{"compound": "Zr5As2S4 in bilayer form", "method": "ML-r2SCAN+rVV10", "remark": "this method failed a lab check", "separation work [J m-2]": 0.38}
{"compound": "WLi2S4 in bilayer form", "method": "ML-r2SCAN+rVV10", "remark": "this method failed a lab check", "separation work [J m-2]": 0.18}
{"compound": "Ta2S in bilayer form", "method": "ML-r2SCAN+rVV10", "remark": "this method failed a lab check", "separation work [J m-2]": 0.62}
{"compound": "V4Ca2ScSe12 in bilayer form", "method": "ML-r2SCAN+rVV10", "remark": "this method failed a lab check", "separation work [J m-2]": 0.34}
{"compound": "FeNiSe4 in bilayer form", "method": "ML-r2SCAN+rVV10", "remark": "this method failed a lab check", "separation work [J m-2]": 0.51}
{"compound": "Pd2SbTe2 in bilayer form", "method": "ML-r2SCAN+rVV10", "remark": "this method failed a lab check", "separation work [J m-2]": 0.59}
{"compound": "AgSe2Br in bilayer form", "method": "ML-r2SCAN+rVV10", "remark": "this method failed a lab check", "separation work [J m-2]": 0.29}
{"compound": "Hf3TeI7 in bilayer form", "method": "ML-r2SCAN+rVV10", "remark": "this method failed a lab check", "separation work [J m-2]": 0.24}
{"compound": "MnBr2 in bilayer form", "method": "ML-r2SCAN+rVV10", "remark": "this method failed a lab check", "separation work [J m-2]": 0.20}
{"compound": "bilayer WS2", "method": "ML-r2SCAN+rVV10", "remark": "this method failed a lab check", "separation work [J m-2]": 0.34}
{"compound": "MgSe in bilayer form", "method": "ML-r2SCAN+rVV10", "remark": "this method failed a lab check", "separation work [J m-2]": 0.26}
{"compound": "HfZrSe4 in bilayer form", "method": "ML-r2SCAN+rVV10", "remark": "this method failed a lab check", "separation work [J m-2]": 0.29}
{"compound": "bilayer ZrI2", "method": "ML-r2SCAN+rVV10", "remark": "this method failed a lab check", "separation work [J m-2]": 0.25}
{"compound": "CrBr2 in bilayer form", "method": "ML-r2SCAN+rVV10", "remark": "this method failed a lab check", "separation work [J m-2]": 0.21}
{"compound": "bilayer WO2F2", "method": "ML-r2SCAN+rVV10", "remark": "this method failed a lab check", "separation work [J m-2]": 0.35}
{"compound": "Zr5P2S4 in bilayer form", "method": "ML-r2SCAN+rVV10", "remark": "this method failed a lab check", "separation work [J m-2]": 0.37}
{"compound": "MnGeSe in bilayer form", "method": "ML-r2SCAN+rVV10", "remark": "this method failed a lab check", "separation work [J m-2]": 0.42}
{"compound": "CrPS4 in bilayer form", "method": "ML-r2SCAN+rVV10", "remark": "this method failed a lab check", "separation work [J m-2]": 0.25}
{"compound": "Mn2ZrSe4 in bilayer form", "method": "ML-r2SCAN+rVV10", "remark": "this method failed a lab check", "separation work [J m-2]": 0.33}
{"compound": "TaS2Cl2 in bilayer form", "method": "ML-r2SCAN+rVV10", "remark": "this method failed a lab check", "separation work [J m-2]": 0.23}
{"compound": "bilayer Mg3Ge4O10(OH)2", "method": "ML-r2SCAN+rVV10", "remark": "this method failed a lab check", "separation work [J m-2]": 0.32}
{"compound": "NbI2 in bilayer form", "method": "ML-r2SCAN+rVV10", "remark": "this method failed a lab check", "separation work [J m-2]": 0.24}
{"compound": "ZnAl2S4 in bilayer form", "method": "ML-r2SCAN+rVV10", "remark": "this method failed a lab check", "separation work [J m-2]": 0.45}
{"compound": "Bi3Te4 in bilayer form", "method": "ML-r2SCAN+rVV10", "remark": "this method failed a lab check", "separation work [J m-2]": 0.33}
{"compound": "BaSnF4 in bilayer form", "method": "ML-r2SCAN+rVV10", "remark": "this method failed a lab check", "separation work [J m-2]": 0.32}
{"compound": "AlSiSe3 in bilayer form", "method": "ML-r2SCAN+rVV10", "remark": "this method failed a lab check", "separation work [J m-2]": 0.25}
{"compound": "ThS3 in bilayer form", "method": "ML-r2SCAN+rVV10", "remark": "this method failed a lab check", "separation work [J m-2]": 0.28}
{"compound": "SrAl2S4 in bilayer form", "method": "ML-r2SCAN+rVV10", "remark": "this method failed a lab check", "separation work [J m-2]": 0.29}
{"compound": "AuOCl in bilayer form", "method": "ML-r2SCAN+rVV10", "remark": "this method failed a lab check", "separation work [J m-2]": 0.26}
{"compound": "bilayer Nb2S", "method": "ML-r2SCAN+rVV10", "remark": "this method failed a lab check", "separation work [J m-2]": 0.55}
{"compound": "Zr2SiAsTe2 in bilayer form", "method": "ML-r2SCAN+rVV10", "remark": "this method failed a lab check", "separation work [J m-2]": 0.41}
{"compound": "SiS2 in bilayer form", "method": "ML-r2SCAN+rVV10", "remark": "this method failed a lab check", "separation work [J m-2]": 0.23}